Approximate values from a learned model for materials that may not exist (not first-principles results):

ML-r2SCAN gives amorphous Nb89H11 at 2.230 g/cm³ (remark: a learned potential made the glass) a static k value of 16.7.
ML-r2SCAN gives amorphous 31.8In2O3–48.5WO3–19.7Nb2O5 (mol%) (remark: a learned potential made the glass) a static k value of 14.4.
ML-r2SCAN gives amorphous Ti76Ba24 oxide (remark: a learned potential made the glass) a static k value of 23.1.
ML-r2SCAN gives amorphous Lu55Ti37Zr8 oxide (remark: a learned potential made the glass) a static k value of 19.7.
ML-r2SCAN predicts that amorphous 70.7SiO2–19.8Li2O–9.6CaO (mol%) (remark: a learned potential made the glass) has a static k value of 6.07.
ML-r2SCAN gives amorphous Si53N37C5O5 (1.671 g/cc) (remark: a learned potential made the glass) a static k value of 7.32.
ML-r2SCAN predicts that amorphous In54Al26Zn20 oxide (remark: a learned potential made the glass) has a static k value of 13.6.
ML-r2SCAN predicts that amorphous Zr0.85Al0.15O0.983N0.628 (remark: a learned potential made the glass) has a static k value of 26.0.